Estimated by a model fitted to DFT

ML-predicted r2SCAN+rVV10 run on orthorhombic perovskite-structured NaTaO3(001) with a TiN(001) overlayer (remark: this method failed a lab check: a work of adhesion's change between two substrates) finished: work of separation = 1.25 J/m²
ML-predicted r2SCAN+rVV10 run on Sb(0001) on PtCoO2(01−12) (delafossite structure) (remark: this method has passed no lab check, and failed one on pairs that react) finished: work of separation = 0.87 J/m²
ML-predicted r2SCAN+rVV10 run on Pm-3m VTc(110) on P213 FeSi(110) (remark: this method failed a lab check: work of separation) finished: work of separation = 5 J/m²
ML-predicted r2SCAN+rVV10 run on Nb2AlC(0001)/ScAs(100) finished: work of separation = 3.22 J/m²
ML-predicted r2SCAN+rVV10 run on ZrH2(112)/Au(111) finished: work of separation = 2.35 J/m²
ML-predicted r2SCAN+rVV10 run on Pd3Te2(110)/Ag2BaSnS4(010) (remark: this method failed a lab check: work of separation) finished: work of separation = 0.86 J/m²
ML-predicted r2SCAN+rVV10 run on Mo3Ge(100)/Ti9Se2(010) finished: work of separation = 3.16 J/m²
ML-predicted r2SCAN+rVV10 run on TaSb2(20-1)/Ba3SiO5(001) (remark: this method failed a lab check: work of separation) finished: work of separation = 0.85 J/m²
ML-predicted r2SCAN+rVV10 run on La2GeI2(0001)/CaZn2P2(10-11) finished: work of separation = 0.27 J/m²
ML-predicted r2SCAN+rVV10 run on Cs(100)/Pa(110) finished: work of separation = 0.68 J/m²
ML-predicted r2SCAN+rVV10 run on Ag3PS4(010)/AcOBr(001) finished: work of separation = 0.24 J/m²
ML-predicted r2SCAN+rVV10 run on SrAl4O7(100)/AlO2H(100) finished: work of separation = 0.57 J/m²
ML-predicted r2SCAN+rVV10 run on ZrMo2(111)/hexagonal MoTe2(0001) (remark: this method failed a lab check: work of separation) finished: work of separation = 1.63 J/m²
ML-predicted r2SCAN+rVV10 run on fluorite-structured CdF2(111) with a W(110) overlayer (remark: this method failed a lab check: a work of adhesion's change between two substrates) finished: work of separation = 1.38 J/m²
ML-predicted r2SCAN+rVV10 run on P63/mmc MnAs(10-10) on Fm-3m Co2FeAl(100) finished: work of separation = 2.85 J/m²
ML-predicted r2SCAN+rVV10 run on Fd-3m LaPt2(111) on P63/mmc Ta3AlC2(0001) finished: work of separation = 3.58 J/m²